{"formula": "Ni(111) in contact with ZnO(11−20) (wurtzite type)", "xc": "ML-r²SCAN+rVV10 with HSE06 band edges", "n-type Schottky barrier [eV]": 0.20}